Note: every value here is a machine-learned estimate of the named method's result; none was calculated or measured. Some random noise has been added.

For Br on Ge's site next to interstitial O in zinc-blende SiGe (F-43m, an ordered alloy), the association energy (> 0 is attractive) for neutral defects at the ML-estimated HSE06 hybrid DFT level of theory is 2.4 eV.
In the ML-estimated HSE06 hybrid DFT description of a vacancy with two N and two B on neighbouring lattice sites in diamond-cubic Ge (remark: all defects neutral), the overall binding energy is 3.9 eV.
[ML-estimated HSE06 hybrid DFT] The binding energy (positive if they attract) (between neutral defects) for the H(C)–W(C) pair in cubic diamond (C) is 7.0 eV.
The work of separation after relaxation for the lead (001)-on-nickel monosilicide (111) interface carrying 7.9e14 B atoms per square centimetre (remark: this method has passed no lab check, and failed one on pairs that react), according to ML-estimated r²SCAN+rVV10, is about 1.0 J/m^2.
In ML-estimated HSE06 hybrid DFT, the binding energy (positive if they attract) (between neutral defects) associated with the (Fe<sub>Ti</sub>–C<sub>Sr</sub>) defect complex in tetragonal SrTiO<sub>3</sub> (I4/mcm) is about 2.68 eV.
ML-estimated r2SCAN meta-GGA | a substitutional Ga atom sitting between the HfGe film and the germanium (110) surface (remark: an idealized interface) | segregation energy per dopant atom | -0.25 eV
The interfacial dopant segregation energy for Sc at an interstitial site where a-Al0.6Ti0.4O1.7 meets silicon (100) (remark: an idealized interface; a learned potential made the glass), according to ML-estimated r2SCAN meta-GGA, is -3.1 eV.
